Machine-learning estimates, not calculations

ML-predicted HSE06 run on silicon, complex of Cl occupying one Si site and Te substituting for Si at nearest-neighbour separation finished: E_B (neutral) = 2.21 eV